Compound; Functional; Remark; Interfacial work of separation [J/m^2]
Os(0001) on Si-ended La2SiO5(010) (X1 oxyorthosilicate structure); ML-r²SCAN+rVV10; this method failed a lab check; 1.10
Ti-terminated Ti2GaC(0001) (211 MAX type) covered by Ca(001); ML-r²SCAN+rVV10; this method failed a lab check; 1.98
PtSi(210) (MnP type) covered by TiAl(101); ML-r²SCAN+rVV10; this method failed a lab check; 3.10
Al(001) on Ta-ended Ta2N(10−11) (ε-Fe2N structure); ML-r²SCAN+rVV10; this method failed a lab check; 3.95
Zr-terminated ZrB2(0001) (aluminium diboride type) covered by Ni(111); ML-r²SCAN+rVV10; this method failed a lab check; 5.07
YVO4(100) (zircon type) covered by TiN(001); ML-r²SCAN+rVV10; this method failed a lab check; 0.93
Ag(111) on W-ended W2B(001) (CuAl2 structure); ML-r²SCAN+rVV10; this method failed a lab check; 3.18
ZrO2(001) (tetragonal zirconia structure) covered by W(110); ML-r²SCAN+rVV10; this method failed a lab check; 2.17
Cr(110) on BeAl2O4(101) (olivine structure); ML-r²SCAN+rVV10; this method failed a lab check; 1.84
Co(0001) on Si-ended RuSi(111) (caesium chloride structure); ML-r²SCAN+rVV10; this method failed a lab check; 3.53
Ca(111) on PbWO4(001) (scheelite structure); ML-r²SCAN+rVV10; this method failed a lab check; 1.92
Y2SiO5(−111) (X2 oxyorthosilicate type) covered by Pt3Sn(111); ML-r²SCAN+rVV10; this method failed a lab check; 1.14
TiN(001) on SnO2(101) (rutile structure); ML-r²SCAN+rVV10; this method failed a lab check; 2.23
Cu3Au(111) on Sb2O3(100) (valentinite structure); ML-r²SCAN+rVV10; this method failed a lab check; 0.48
Zr-terminated CaZrO3(010) (orthorhombic perovskite type) covered by Al(111); ML-r²SCAN+rVV10; this method failed a lab check; 1.21
Li2O(111) (antifluorite type) covered by Ag(111); ML-r²SCAN+rVV10; this method failed a lab check; 0.56